These calculated values have been blurred a little, so none is exact.

In this work, the VBO (HfSeS − In2Se3-oct) for the 2D heterostructure In2Se3-oct/HfSeS (remark: this method failed a lab check: barrier for holes) at the approximate r2SCAN+rVV10 with HSE06 band edges level is about 0.91 eV.
For substitutional tungsten on the hafnium site complexed with substitutional carbon on the oxygen site in m-hafnia (remark: C_O–W_Hf can rearrange into a lower defect), the pairing energy (isolated defects minus complex) for neutral pair from neutral constituents expected from approximate HSE06 is 3.49 eV.
Applied to amorphous HfSiO4 covered by Fe3Mg (remark: a learned potential made the glass), approximate r2SCAN gives the unrelaxed work of separation as 1.76 J/m2.
The table lists the approximate r2SCAN (VASP, relaxed) E_seg relative to the bulk for B for Si in plane 5 (site 3, with 1 Ge and 3 Si as neighbours) at a contact of amorphous Ti0.50(Si,Ge)0.50 on Si0.5Ge0.5, wide sample 3 as 0.06 eV.
Checked the approximate r2SCAN migration barrier for 3D percolation for interstitial oxygen diffusion in orthorhombic yttrium fluoride (net charge 0) and got 0.61 eV.
